Rough figures, taken from calculations and perturbed at random

beta-gallium oxide [C2/m, no. 12], vacancy–silicon defect pair (VGa–SiGa) | approximate hybrid DFT (HSE06) (remark: Si_Ga–v_Ga(+2) can rearrange into a lower defect; the host may rearrange around Si_Ga–v_Ga(+2); Si_Ga–v_Ga can rearrange into a lower defect; v_Ga(+2) can rearrange into a lower defect; the host may rearrange around v_Ga(+2); v_Ga can rearrange into a lower defect) | binding energy of the complex for Fermi level at the host's own trapped hole's level (energy released on pairing) -0.39 eV
α-Al2O3 [R-3c], C on Al's site next to Si on Al's site | approximate hybrid DFT (HSE06) | binding energy of the complex for C_Al (q = +1) + Si_Al (q = +1) → (C_Al–Si_Al) (q = +2) (energy released on pairing) 0.38 eV
4H-silicon carbide, fluorine–aluminum defect pair (FC–AlSi) | approximate hybrid DFT (HSE06) | binding energy of the complex for neutral pair from neutral constituents (energy released on pairing) 3.97 eV
cubic yttrium oxide [Ia-3, no. 206], calcium–aluminum defect pair (CaY–AlY) | approximate hybrid DFT (HSE06) | binding energy of the complex for Al_Y (q = 0) + Ca_Y (q = -1) → (Al_Y–Ca_Y) (q = -1) (energy released on pairing) 0.3 eV
antiferrodistortive strontium titanate, hydrogen–sodium defect pair (H_i–Na_Sr) | approximate hybrid DFT (HSE06) (remark: sensitive to the host's soft mode; the perfect host can distort, which the reference lacks) | binding energy of the complex for Na_Sr (q = -1) + H_i (q = +1) → (Na_Sr–H_i) (q = 0) (energy released on pairing) 0.56 eV
diamond cubic Si [Fd-3m], Te on Si's site next to interstitial H | approximate hybrid DFT (HSE06) | binding energy of the complex for Te_Si (q = +2) + H_i (q = -1) → (Te_Si–H_i) (q = +1) (energy released on pairing) 2.06 eV
baddeleyite-type hafnium oxide, oxygen–niobium defect pair (O_i–Nb_Hf) | approximate hybrid DFT (HSE06) | binding energy of the complex for Nb_Hf (q = +1) + O_i (q = +1) → (Nb_Hf–O_i) (q = +2) (energy released on pairing) -0.43 eV
tetragonal tin monoxide, gallium–gallium defect pair (GaSn–GaSn) | approximate hybrid DFT (HSE06) | binding energy of the complex for Ga_Sn (q = -1) + Ga_Sn (q = -1) → (Ga_Sn–Ga_Sn) (q = -2) (energy released on pairing) -0.69 eV
bixbyite indium oxide, fluorine–molybdenum defect pair (F_i–Mo_In) | approximate hybrid DFT (HSE06) (remark: F_i can rearrange into a lower defect) | binding energy of the complex for E_F at the CBM (energy released on pairing) 0.46 eV
Si2N2O [Cmc21], Al on Si's site next to P on Si's site | approximate hybrid DFT (HSE06) | binding energy of the complex for Al_Si (q = -1) + P_Si (q = -1) → (Al_Si–P_Si) (q = -2) (energy released on pairing) 0 eV
alpha-quartz silica, carbon–aluminum defect pair (CO–AlSi) | approximate hybrid DFT (HSE06) (remark: Al_Si–C_O(0) has rearranged away from the named sites) | binding energy of the complex for neutral pair from neutral constituents (energy released on pairing) 2.48 eV
zinc blende gallium phosphide, hydrogen–oxygen defect pair (H_i–O_P) | approximate hybrid DFT (HSE06) | binding energy of the complex for E_F at midgap (energy released on pairing) 1.39 eV
wurtzite AlN [P63mc], Ge on Al's site next to Hf on Al's site | approximate hybrid DFT (HSE06) | binding energy of the complex for Ge_Al (q = -1) + Hf_Al (q = -1) → (Ge_Al–Hf_Al) (q = -2) (energy released on pairing) 1.58 eV
2H-molybdenum disulfide [P63/mmc, no. 194], hydrogen–fluorine defect pair (H_i–F_S) | approximate hybrid DFT (HSE06) | binding energy of the complex for E_F at the VBM (energy released on pairing) 0.16 eV
rutile germanium dioxide [P42/mnm, no. 136], silicon–gallium defect pair (SiGe–GaGe) | approximate hybrid DFT (HSE06) | binding energy of the complex for Ga_Ge (q = -1) + Si_Ge (q = 0) → (Ga_Ge–Si_Ge) (q = -1) (energy released on pairing) -0.1 eV
2H-tungsten diselenide, vacancy–molybdenum defect pair (VW–MoW) | approximate hybrid DFT (HSE06) | binding energy of the complex for Mo_W (q = 0) + V_W (q = -3) → (Mo_W–V_W) (q = -3) (energy released on pairing) 0.07 eV